Task: estimate the ML-r2SCAN+rVV10 result for BeIn₂GeN₄ in I4̄.
Answer: estimated band gap 1.4 eV